These calculated values have been blurred a little, so none is exact.

Applied to C on O's site next to F on O's site in HfZrO4 (Pc, an ordered alloy), approximate HSE06 hybrid DFT gives the metastable acceptor level (-/0) below E_c as 2.4 eV.
Note that the approximate r2SCAN+rVV10 with HSE06 band edges E_c(SnS) - E_c(BiTeI) for a bilayer with SnS on top of BiTeI (remark: unreliable, as it has next to no gap) is 1.73 eV.
The value we adopt for the approximate r2SCAN+rVV10 with HSE06 band edges E_v(SiH) - E_v(SrFI) of SrFI on SiH (remark: this method failed a lab check: barrier for holes) is 1.9 eV.
Using approximate HSE06 hybrid DFT, we find that the segregation energy relative to bulk silicon for As in place of Ge or Si at the interface of Si0.75Ge0.25 on Si(110) (1.19×10¹⁴ per cm²) (remark: the alloy is an ordered stand-in) is 0.03 eV.
Result for a Pd5B2 contact to O-terminated diamond(110) (remark: this method failed its lab check), approximate r2SCAN with HSE06 band edges level, n-type SBH: 2.55 eV.
Note that the approximate r2SCAN meta-GGA E_f^vac for Sn migration by the vacancy mechanism in Pt (Fm-3m, fcc, on Pt's site, paired with a vacancy of Pt) is about 0.63 eV.
As for the interface between Mg and HfO2 (remark: a learned potential made the glass), the unrelaxed interfacial separation energy per unit area with approximate r2SCAN meta-GGA comes out at about 2.39 J/m².
With approximate HSE06 + SOC, the E_seg relative to the bulk for Al for Si in plane 5 (site 2, with 4 Si as neighbours) at a contact of amorphous Ti0.50Si0.50 on Si, sample 1 is -0.7 eV.
The approximate r2SCAN+rVV10 with HSE06 band edges prediction for the E_c(SnSe) - E_c(BaNiF6) of the SnSe(100) (Pnma)/rhombohedral BaNiF6(11-20) interface is about -0.09 eV.
With the approximate r2SCAN meta-GGA functional, the E_seg,min for Te in Ir at 450 K works out to about -1.4 eV.
In approximate HSE06 + SOC, the E_v(InAs0.125P0.875) - E_v(InAs0.3125P0.6875) associated with the InAs0.125P0.875/InAs0.3125P0.6875 heterojunction, coherently strained to (001)-oriented InP is -0.09 eV.
